# A fitted model's guesses for possibly hypothetical materials

TlBa2PrCu2O7 (space group P4/mmm) by ML-r2SCAN (remark: 4f levels left out) => predicted gap slope with log volume -0.33 eV
ZnInBSe4 (space group No. 82) by ML-r²SCAN+rVV10 => predicted gap slope with log volume -2.96 eV
KEu2Si4O10F (space group No. 14) by ML-r2SCAN => predicted gap slope with log volume 0.21 eV
C34H20CaO8 (space group No. 2) by ML-r²SCAN+rVV10 => predicted gap slope with log volume 1.21 eV
CaZn3Mo3P4Ru2O23 (space group No. 5) by ML-r²SCAN+U => predicted gap slope with log volume -0.33 eV
RbSb2O4(PO4) (space group No. 15) by ML-r2SCAN => predicted gap slope with log volume -8.24 eV
SrCa3In2F16 (space group P-1) by ML-r²SCAN+rVV10 => predicted gap slope with log volume -0.17 eV
CuTi2(PO4)3 (space group No. 167) by ML-r²SCAN+U => predicted gap slope with log volume 1.40 eV
Ba2MgAs2 (space group No. 36) by ML-r²SCAN+rVV10 => predicted gap slope with log volume 1.00 eV
CdBiAuO4 (space group I41/amd) by ML-r2SCAN => predicted gap slope with log volume -0.09 eV
BaSrF4 (space group P4/nmm) by ML-r2SCAN => predicted gap slope with log volume -3.33 eV
Zr4B5Nb4O22 (space group P-1) by ML-r²SCAN+U => predicted gap slope with log volume 0.86 eV
Pd3As2S6 (space group No. 146) by ML-r2SCAN => predicted gap slope with log volume 2.16 eV
PbY8Ta3O21 (space group No. 5) by ML-r2SCAN => predicted gap slope with log volume -0.02 eV
Ga2Te2S (space group No. 44) by ML-r²SCAN+rVV10 => predicted gap slope with log volume 1.68 eV
Ra3MgPdO6 (space group No. 167) by ML-r2SCAN => predicted gap slope with log volume -1.43 eV
chalcopyrite GaAs0.5Sb0.5 by ML-r2SCAN => predicted gap slope with log volume -7.56 eV
BaCa3Ti2Si6O16 (space group No. 2) by ML-r²SCAN+U => predicted gap slope with log volume 0.90 eV
Be2Al3TiS8 (space group R-3m) by ML-r2SCAN => predicted gap slope with log volume 1.26 eV
Sr6SeTe5 (space group No. 12) by ML-r²SCAN+rVV10 => predicted gap slope with log volume 2.58 eV
C14H18Cl4GeN2 (space group No. 82) by ML-r²SCAN+rVV10 => predicted gap slope with log volume 0.71 eV
Ca2CdFeGe4O12 (space group No. 5) by ML-r²SCAN+U => predicted gap slope with log volume -0.07 eV
Sr2HfS4 (space group No. 11) by ML-r²SCAN+rVV10 => predicted gap slope with log volume 2.52 eV
Cs4KTl3Br8 (space group No. 1) by ML-r²SCAN+rVV10 => predicted gap slope with log volume 1.02 eV